## orthorhombic Ir1 Si1 Te1 (Pbca)
ML-r2SCAN+rVV10 results
vibrational free energy F_vib at T = 50 K: 40 meV atom⁻¹

## rhombohedral Au1 Ge6 Ni3 (R-3m)
ML-DFT-r2SCAN results
vibrational free energy F_vib at T = 50 K: 29 meV atom⁻¹

## orthorhombic Co1 Y2 Zr1 (Pnma)
ML-DFT-r2SCAN results
vibrational free energy F_vib at T = 50 K: 22 meV atom⁻¹

## tetragonal Br4 Cu2 Hg1 (I-42m)
ML-r2SCAN+rVV10 results
vibrational free energy F_vib at T = 50 K: 17 meV atom⁻¹

## Sr4Ir6O19 (I23)
ML-DFT-r2SCAN results
vibrational free energy F_vib at T = 50 K: 64 meV atom⁻¹

## orthorhombic Ge1 In2 Se5 (Cmce)
ML-r2SCAN+rVV10 results
vibrational free energy F_vib at T = 50 K: 24 meV atom⁻¹

## orthorhombic Er2 S4 Sr1 (Pnma)
ML-DFT-r2SCAN results
vibrational free energy F_vib at T = 50 K: 33 meV atom⁻¹

## NaSrRhF6 (P21/c)
ML-r2SCAN+U results
vibrational free energy F_vib at T = 50 K: 48 meV atom⁻¹